Rough figures, taken from calculations and perturbed at random

The (C_O + F_O) complex in baddeleyite (ZrO2) was studied in approximate HSE06 (remark: the host may rearrange around C_O(+4)), where its binding energy for C_O⁴⁺ + F_O⁺ ⇌ (C_O-F_O)⁵⁺ (positive means attraction) equals -0.18 eV.
Within approximate HSE06, the (B_Si + Ge_Si) complex in diamond cubic Si is found to have a binding energy for neutral pair from neutral constituents (positive means attraction) of 0.17 eV.
Within approximate HSE06, the (Va_Hf + H_i) complex in monoclinic HfO2 (remark: the host may rearrange around v_Hf(-2)) is found to have a binding energy for Va_Hf²⁻ + H_i⁺ ⇌ (Va_Hf-H_i)⁻ (positive means attraction) of 2.27 eV.
Within approximate HSE06, the (S_C + Va_C) complex in 4H-SiC is found to have a charge-state transition level (+/0) referenced to the VBM of 2.26 eV.
La migration by the interstitial mechanism in Al2O3 [C2/m] (θ-phase, charge +3) was studied in approximate r²SCAN, where its migration barrier along [0 1 0] equals 2.18 eV.
The (Zr_Si + Cu_i) complex in alpha-quartz SiO2 was studied in approximate HSE06, where its binding energy for neutral pair from neutral constituents (positive means attraction) equals 0.76 eV.
Diffusion of interstitial lithium in zinc-blende GaAs (1+ charge state) was studied in approximate r²SCAN, where its 3D migration barrier equals 0.66 eV.
Within approximate HSE06, the (Ca_Ga + Ga_i) complex in α-GaN is found to have a charge-state transition level (2+/0) referenced to the VBM of 2.98 eV.
Within approximate r²SCAN, diffusion of interstitial gold in β-Ga2O3 (1+ charge state) is found to have a migration barrier along [0 1 0] of 0.32 eV.
The (O_N + Y_Al) complex in wurtzite AlN was studied in approximate HSE06, where its binding energy for O_N⁺ + Y_Al⁰ ⇌ (O_N-Y_Al)⁺ (positive means attraction) equals 0.47 eV.